Approximate values: calculated results with some random noise added.

The entry for In solute in hcp Co at 600 K records the approximate DFT (r2SCAN) Gibbs free energy of grain boundary segregation as -0.6 eV.
For a Σ7(123) copper grain boundary in a 2-fold cell with sulfur in interstice 3 and carbon replacing the host atom at the small-volume site, approximate r2SCAN (Ansatz, on a learned potential's structure, grain ang: 14, mesh ang: 32, relaxed ang: 10) gives the segregation energy normalised per defect as about -0.6 eV.
Method: approximate hybrid DFT (HSE06); property: pairing energy (energy cost of separating the pair) for neutral pair from neutral constituents; structure: Mg on Ti's site next to a vacancy of O in tetragonal SrTiO3 (I4/mcm) (remark: sensitive to the host's soft mode; the perfect host can distort, which the reference lacks; the host may rearrange around Mg_Ti(0)); value: about 5.5 eV.
According to approximate HSE06 + spin-orbit coupling, the conduction-band edge of In0.1875Al0.8125As0.625P0.375 above that of GaAs for GaAs/In0.1875Al0.8125As0.625P0.375 (substrate: GaAs(001)) equals 0.2 eV.
In the approximate r2SCAN+rVV10 with HSE06 band edges description of the tetragonal LiOH(001)/cubic Cu3TaS4(100) heterointerface, the conduction-band edge of LiOH above that of Cu3TaS4 is 1.22 eV.
Question: For the H-Se pair (H_i–Se_P) in InP, what is the metastable (+/0) donor level above the valence band in approximate hybrid DFT (HSE06)? Answer: about 0.30 eV.
The approximate DFT (r2SCAN) number for the minimum computed energy of the pair at 4.14 Å relative to the pair at its shortest separation (total charge -2) of the vacancy-F pair (VAl–FO) in rhombohedral perovskite LaAlO3 is about 0.96 eV.
Applied to CF/In2Se3-oct bilayer, approximate r2SCAN+rVV10 with HSE06 band edges gives the conduction-band edge of CF above that of In2Se3-oct as 1.21 eV.
For the anti-ThCr2Si2-type La2BiO2(101)/tetragonal AgYTe2(101) interface (remark: this method failed a lab check: a barrier's change between two metals on one substrate), the n-type SBH at the approximate r2SCAN+rVV10 with HSE06 band edges level of theory is about 0.37 eV.
With the approximate DFT (r2SCAN) functional, the Qd for Ti migration by the vacancy mechanism in Ta (Im-3m, bcc, on Ta's site, paired with a vacancy of Ta) works out to about 3.49 eV.
In this work, the pairing energy (energy cost of separating the pair) for Mo_In^+ + O_i^0 ⇌ (Mo_In-O_i)^+ for the O-Mo pair (O_i–Mo_In) in c-In2O3 at the approximate DFT (r2SCAN) level is about 3.0 eV.
Applied to Ta5As4 on Si(001) (remark: this method failed its lab check), approximate r2SCAN with HSE06 band edges gives the p-type SBH as about 0.47 eV.
Approximate DFT (r2SCAN) upper bound to the energy barrier for migration in three dimensions for interstitial Cu diffusion in BeO (P63mc, hexagonal, wurtzite, q=0, unpaired electrons: 1): about 0.9 eV.
